Estimated by a model fitted to DFT

## B₆O(10-11)/tetragonal GeO₂(101) interface
estimated r²SCAN+rVV10 results
interfacial work of separation: 3.61 J m⁻²

## TiSb₂(110)/monoclinic MoO₂(010) interface
estimated r²SCAN+rVV10 results
interfacial work of separation: 2.62 J m⁻²

## ZrRu(110)/Ni₃Si(110) interface
estimated r²SCAN+rVV10 results
interfacial work of separation: 4.34 J m⁻²

## Nb(110)/SnO₂(110) interface
estimated r²SCAN+rVV10 results
remark: this method failed a lab check: work of separation
interfacial work of separation: 3.21 J m⁻²

## Ni₃Se₂(01-12)/AgAlO₂(10-10) interface
estimated r²SCAN+rVV10 results
remark: this method failed a lab check: work of separation
interfacial work of separation: 0.4 J m⁻²

## I-43d Cu15Si4(110) on Pn-3m Ag2O(110)
estimated r²SCAN+rVV10 results
remark: this method failed a lab check: work of separation
interfacial work of separation: 2.3 J m⁻²

## Nb₃B₄(001)/MgCu₂(100) interface
estimated r²SCAN+rVV10 results
interfacial work of separation: 3.44 J m⁻²

## MgAs₄(100)/LiBr(100) interface
estimated r²SCAN+rVV10 results
interfacial work of separation: 0.24 J m⁻²

## Pm-3m TlCl(110) on Fm-3m RbBr(100)
estimated r²SCAN+rVV10 results
interfacial work of separation: 0.27 J m⁻²

## Pm-3m CsPbCl3(110) on P-4m2 AlGaAs2(112) [zincblende (110)]
estimated r²SCAN+rVV10 results
interfacial work of separation: 0.61 J m⁻²

## NiAs(10-10)/InS(100) interface
estimated r²SCAN+rVV10 results
remark: this method failed a lab check: work of separation
interfacial work of separation: 0.21 J m⁻²

## C2/c GdNbO4(110) on P63mc AlN(10-10)
estimated r²SCAN+rVV10 results
interfacial work of separation: 1.93 J m⁻²

## MoSe₂(0001)/KLuS₂(0001) interface
estimated r²SCAN+rVV10 results
interfacial work of separation: 0.27 J m⁻²

## P63mc CdSe(10-10) on Fm-3m KI(100)
estimated r²SCAN+rVV10 results
interfacial work of separation: 0.25 J m⁻²

## RuO₂(100)/NbIr₃(110) interface
estimated r²SCAN+rVV10 results
interfacial work of separation: 3.5 J m⁻²

## ZnSnSb₂(110)/AgGaTe₂(110) interface
estimated r²SCAN+rVV10 results
interfacial work of separation: 1.04 J m⁻²